Th24As35C5S8 (P63/mmc) by ML-r2SCAN meta-GGA -> transverse sound speed 2.5 km/s
FeScGeSi (Pm-3) by ML-r2SCAN meta-GGA -> transverse sound speed 3.6 km/s
W3Tc4 (I4/mmm) by ML-r2SCAN meta-GGA -> transverse sound speed 3.0 km/s
CaAs (Pbca) by ML-r²SCAN+rVV10 -> transverse sound speed 2.9 km/s
ZnPt3Ba3 (Cmcm) by ML-r2SCAN meta-GGA -> transverse sound speed 1.4 km/s
Ag3Sc2Ca (P4/mmm) by ML-r2SCAN meta-GGA -> transverse sound speed 2.1 km/s
Ag3NZn4 (P4/mmm) by ML-r2SCAN meta-GGA -> transverse sound speed 1.9 km/s
BaThB2O6 (R-3) by ML-r2SCAN meta-GGA -> transverse sound speed 2.3 km/s
Mg3Cu6Pd16Pt6Au3 (P312) by ML-r2SCAN meta-GGA -> transverse sound speed 2.0 km/s
Zn6Ba2BAs (R-3m) by ML-r2SCAN meta-GGA -> transverse sound speed 2.2 km/s
Ga4AuTc3 (Pmmm) by ML-r2SCAN meta-GGA -> transverse sound speed 2.5 km/s
SbMo3Se3 (P63/m) by ML-r2SCAN meta-GGA -> transverse sound speed 2.0 km/s